Approximate values from a learned model for real and hypothetical materials (not calculations).

When La4VIn in C2/m is calculated with ML-r2SCAN, the ρ0λ along the best axis is 24 ×10⁻¹⁶ Ω m².

When RuOBr2 in Immm is calculated with ML-r²SCAN+rVV10, the hydrostatic pressure coefficient of the energy gap is -21 meV/GPa.

When F-43m InAs(111)A on P21/c La2SiO5(100), fit 2 is calculated with ML-r²SCAN+rVV10, the shortest distance across the interface is 2.2 Å.

When CrN3Ni8Zn3 in I4mm, #107 is calculated with ML-r2SCAN, the absolute DOS spin polarization at EF is 1 %.

When Ni14CrMnO16 in P4 is calculated with ML-r²SCAN+U, the mh* along c is 5 m₀.

When Fm-3m NiSi2(111) on P-3m1 Rb2PtC2(11-20) is calculated with ML-r²SCAN+rVV10 with HSE06 band edges (remark: this method failed a lab check), the p-type Schottky barrier height is 0.7 eV.

We ran ML-r²SCAN+rVV10 on the interface between Ni(001) and Zr-ended ZrB2(0001) and found that its equilibrium interfacial distance d0 is 2.2 Å.

When InIr3NiSc6 in Pmm2, #25 is calculated with ML-r2SCAN, the D_calc is 8.5 g cm⁻³.

We ran ML-r²SCAN+U on CaCu4Lu4Mn3O20Sc4 in Cm, #8 and found that its Js is 0.00 T.

We ran ML-r2SCAN on Na4O16PuS4 in I4_1/a, #88 and found that its Debye temperature is 339 K.

When La8Ga2As3Ir7 in Cm is calculated with ML-r2SCAN, the elastic constant C13 is 75 GPa.

We ran ML-r2SCAN on YAgTl in P-62m and found that its cohesive energy Ec is 3.4 eV atom⁻¹.

We ran ML-r²SCAN shifted to the HSE06 gap on Li2O2Pb in C2/c, #15 and found that its direct absorption edge (α = 10 μm⁻¹) is 3.6 eV.

We ran ML-r2SCAN on AsNi2NpP in P4/nmm, #129 and found that its unscreened Drude plasma energy is 2.8 eV.

When Ba3Ca3P2Pd6Zn4 in R3m, #160 is calculated with ML-r2SCAN, the absorptive part of the interband relative permittivity at 0.75 eV is 24.

When Co4NbO8 in C2/m, #12 is calculated with ML-r²SCAN and PBEsol+U, the maximum polar LO phonon wavenumber is 756 1/cm.

We ran ML-r2SCAN on K2LiIrH6 in P-3m1 and found that its Eg (r2SCAN, no SOC) is 3.6 eV.

We ran ML-r2SCAN on F6O3RuTa2 in Cm, #8 and found that its bulk modulus B is 49 GPa.

We ran ML-r²SCAN+rVV10 and r²SCAN on Cs2As3 in Cmc21 and found that its maximum longitudinal piezoelectric coefficient d33* is 6 pC/N.

We ran ML-r2SCAN on Sr2CsInO4 in P4/mmm and found that its hole polaron effective mass is 5 m₀.

We ran ML-r²SCAN+rVV10 on B2SeY in P4/mmm, #123 and found that its D_calc is 5.2 g cm⁻³.

We ran ML-r²SCAN+rVV10 on SbAsB2 in Cm and found that its widest phononic band gap is 214 1/cm.

We ran ML-r2SCAN on C2SnTeY4 in P-6m2, #187 and found that its elastic constant C12 is 53 GPa.

We ran ML-r2SCAN on MnNi4Sn in C2/m (remark: probably metallic, and in good metals electrons carry most of the heat) and found that its minimum lattice thermal conductivity is 1.1 W/(m·K).